{"formula": "cubic BAs (111)B on top of tetragonal CuGaSe2 (101)", "xc": "ML-r2SCAN+rVV10", "remark": "this method failed a lab check", "ideal work of separation (W_sep) [J/m²]": 1.2}
{"formula": "Ti14PdN14O5", "sg": "I4/m", "xc": "ML-r2SCAN", "electrical resistivity at 300 K [μΩ·cm]": 96}
{"formula": "TiV2MoO10 (titanium vanadium molybdenum oxide)", "sg": "P4/n", "xc": "ML-HSE06", "remark": "without LO-TO splitting", "highest-frequency Γ mode without LO–TO splitting [cm-1]": 1074}
{"formula": "TiSe2 (titanium diselenide)", "sg": "P-3m1", "case": "(10-10)-oriented surface", "xc": "ML-r2SCAN+rVV10", "specific surface energy [J/m²]": 0.4}